Estimated by a model fitted to DFT

When a Li_Ga substitution paired with Nb in place of one Ga atom in β-Ga2O3 in C2/m is calculated with ML-estimated HSE06, the complex binding energy, Li_Ga(-1) + Nb_Ga(+2) → Li_Ga–Nb_Ga(+1) is 1.38 eV.
We ran ML-estimated HSE06 on a complex of P in place of one C atom and interstitial Be in 4H-SiC in P63mc and found that its binding energy (positive if they attract) (Fermi level at the conduction band's bottom) is 0.34 eV.